# Predictions of a model fitted to DFT for materials that may not exist (not simulated directly)

| formula | space group | case | method | remark | result |
|---|---|---|---|---|---|
| SrSO4 (strontium sulfate) | P21/c, monoclinic | barium atom occupying a strontium lattice site (Ba(Sr)), under the most favorable growth conditions for the defect | ML-r2SCAN with HSE06 band edges | further charges may be stable | ΔH_f (E_F = E_VBM + E_g/2) 0.19 eV |
| Ga3Co4V | Cm, monoclinic | - | ML-DFT-r2SCAN | - | plasma frequency 2.42 eV |
| MgN2Br4 | Fd-3m, cubic | - | ML-r2SCAN+rVV10 | - | predicted bandgap 2.67 eV |
| Rh2Si2O7(010) | P-1, triclinic | - | ML-DFT-r2SCAN | - | ionization energy 6.23 eV |
| ZnErRbSe3(130) | Cmcm, orthorhombic | - | ML-r2SCAN+rVV10 | - | surface energy γ 0.47 J m-2 |
| MgTiB2O6 | R-3, rhombohedral | - | ML-DFT-r2SCAN | - | static k value 13.2 |
| TiSi2O6 | C2/m | In on Si's site, in the growth that favours it most | ML-r2SCAN with HSE06 band edges | further charges may be stable | ΔH_f (E_F = E_VBM + E_g/2) 2.49 eV |
| TaNi3 on ZnSe(001) | - | - | ML-DFT-r2SCAN | - | interfacial energy γ 1.37 J m-2 |
| Np6Mg2BaH6O21 | P-1, triclinic | - | ML-DFT-r2SCAN | - | m_e* 21.4 m_e |
| BeZn2O3(010) | Imm2, orthorhombic | from the bulk band edges | ML-DFT-r2SCAN | - | ionization energy 6.26 eV |
| amorphous Hf31.8La4.3O51.1N12.8 | - | - | ML-DFT-r2SCAN | a learned potential made the glass | static dielectric constant ε_0 22.2 |
| amorphous Ge5Te56Se39 | - | - | ML-r2SCAN+rVV10 | a learned potential made the glass | energy of formation 0.07 eV/atom |